The numbers that follow are not calculations or measurements: all are machine-learned estimates of what the specified method would give. Some random noise has been added.

Estimated r2SCAN+rVV10 | the potassium(110)/Ta-terminated tungsten carbide-type tantalum nitride (0001) boundary decorated with Ti at a coverage of 1 ML (remark: this method has passed no lab check, and failed one on pairs that react) | separation energy per unit area (after relaxation, impurity kept on the side that minimizes the energy) | 0.8 J/m^2
Evaluating the relaxed work of separation for ceria(111) covered first with 0.15 ML of Cl and then with platinum(111) (remark: this method failed a lab check: a work of adhesion's change between two substrates) with estimated r2SCAN+rVV10 gives about 0.4 J/m^2.
Question: For an overlayer of nickel(001) on zinc blende-type silicon carbide (110) with 0.28 ML of Mg at the buried interface (remark: not checked against measurements), what is the interfacial work of separation in estimated r2SCAN? Answer: 3.0 J/m^2.
Evaluating the relaxed separation energy per unit area for chromium(110) in contact with rutile-type titanium dioxide (100) across an interface containing an amount of O equivalent to 1/3 ML (remark: this method failed a lab check: a work of adhesion's change between two substrates) with estimated r2SCAN+rVV10 gives 1.42 J/m^2.
System: an overlayer of tin(100) on tungsten disilicide (001) with 3.9 atoms of H per square nanometre at the buried interface (remark: not checked against measurements); functional: estimated r2SCAN; work of separation: 1.1 J/m^2.
Density functional theory with estimated r2SCAN puts the relaxed separation work (lower of the values for leaving the impurity on the film or on the substrate) for the molybdenum(110)/lanthanum oxide (0001) boundary decorated with an amount of S equivalent to 0.87 ML (remark: not checked against measurements) at 0.28 J/m^2.
The estimated r2SCAN number for the work of separation (relaxed separated slabs minus the joined interface, per unit area, with the impurity on its preferred side) of an interface holding Zr at 5.8 atoms per nm² between niobium(110) and hafnium nitride (110) (remark: not checked against measurements) is about 3.0 J/m^2.
[estimated r2SCAN] The work of separation for ruthenium(0001) on baddeleyite-type hafnium oxide (111) with 1.2e15 atoms/cm² of Cl between them (remark: not checked against measurements) is about 0.2 J/m^2.
We report the estimated r2SCAN+rVV10 relaxed interfacial work of separation for gold(111) on Ti-terminated titanium diboride (0001) with B impurities at 3.6e14 cm⁻² trapped beneath the film (remark: this method has passed no lab check, and failed one on pairs that react) as about 4.7 J/m^2.
Estimated r2SCAN+rVV10 puts the relaxed adhesion energy (work per area to split the interface, minimized over which surface keeps the impurity) for the copper(111)/aluminum fluoride (01-12) junction incorporating P at a dose of 1.1e15 cm^-2 (remark: this method failed a lab check: a work of adhesion's change between two substrates) at 0.17 J/m^2.
